Estimates, from a fitted model

Columns: ML-estimated band-gap energy [eV]; ML-estimated coefficient of thermal conductivity [W/(m K)]; ML-estimated energy of formation [eV/atom]
Ba₁.₇₇La₀.₂₃FeSbO₆: 2.16, 3.17, -2.5
Cu₀.₆₇₅Ga₀.₄₉₆Yb₀.₁₂₄Ge₀.₃₆₅S₂: 2.11, 1.60, -0.75
BaCuGeSe₄: 1.90, 0.84, -0.9
Al₀.₁Ga₀.₉₉As₀.₀₁P₀.₉: 2.10, 17.1, -0.52
Be₀.₃₃Zn₀.₆₇Se: 3.46, 5.5, -0.9
AgLa₄Na₅O₁₉Sb₄: 3.50, 1.58, -2.4
CdGa2S3.85Se0.15: 3.36, 2.29, -0.9
HLaO₄Ti: 3.89, 1.90, -3.1
BaCCsFS₃: 3.96, 0.74, -1.7
RbCdAs (P4/nmm): 0.43, 1.92, -0.49
GaSb₀.₁₇P₀.₈₃: 1.81, 16.1, -0.44
V₀.₉₄Mo₀.₀₆AgI₂O₈: 2.25, 0.89, -0.8
CsPbBr₂.₃₆Cl₀.₆₄: 2.48, 0.293, -1.5
La₂MnO₂S₂: 2.06, 2.33, -2.8
Ba₂S₅SbY: 2.27, 0.86, -1.8
V₂O₄.₉₅Te₀.₀₅: 2.13, 3.18, -2.3